Machine-learning estimates

With ML-r²SCAN+rVV10 with HSE06 band edges, we obtain for a tetragonal CoGa3(100) contact on cubic CuI(110) (remark: this method failed a lab check) an electron Schottky barrier of 1.70 eV.
With ML-r²SCAN+rVV10 with HSE06 band edges, we obtain for a cubic ScPt3(110) contact on tetragonal PbO(001), fit 2 (remark: this method failed a lab check) an electron Schottky barrier of 0.33 eV.
Calculations on I41md NbP(001) on C2/m MgV2O6(001) with ML-r²SCAN+rVV10 with HSE06 band edges (remark: this method failed a lab check) yield an electron Schottky barrier of 0.55 eV.
Calculations on an orthorhombic Cr3C2(001) contact on rhombohedral Sb2TeSe2(0001) with ML-r²SCAN+rVV10 with HSE06 band edges (remark: this method failed a lab check) yield an electron Schottky barrier of -0.21 eV.
Calculations on an orthorhombic Ru2Si(100) contact on orthorhombic KAs(001) with ML-r²SCAN+rVV10 with HSE06 band edges (remark: this method failed a lab check) yield an electron Schottky barrier of 0.59 eV.
With ML-r²SCAN+rVV10 with HSE06 band edges, we obtain for a TiSi2(021) (Cmcm) contact on trigonal Mg3Sb2(0001) (remark: this method failed a lab check) an electron Schottky barrier of 0.29 eV.
Calculations on a trigonal Ta2C(01-11) contact on cubic LiBr(110) with ML-r²SCAN+rVV10 with HSE06 band edges (remark: this method failed a lab check) yield an electron Schottky barrier of 2.44 eV.
Calculations on a CaF2-type NiSi2(110) contact on cubic SrO(100) with ML-r²SCAN+rVV10 with HSE06 band edges (remark: this method failed a lab check) yield an electron Schottky barrier of 2.95 eV.
Calculations on Fm-3m Pt(100) on I41/amd HfSiTe4(110) with ML-r²SCAN+rVV10 with HSE06 band edges (remark: this method failed a lab check) yield an electron Schottky barrier of 0.47 eV.
With ML-r²SCAN+rVV10 with HSE06 band edges, we obtain for an α-Ga(111) contact on B1 MgO(100) (remark: this method failed a lab check) an electron Schottky barrier of 3.07 eV.
Calculations on a body-centered cubic W(110) contact on LiMgF3(001) (Pnma) with ML-r²SCAN+rVV10 with HSE06 band edges (remark: this method failed a lab check) yield an electron Schottky barrier of 3.89 eV.
With ML-r²SCAN+rVV10 with HSE06 band edges, we obtain for a hexagonal Co(0001) contact on trigonal PtS2(0001) (remark: this method failed a lab check) an electron Schottky barrier of 0.56 eV.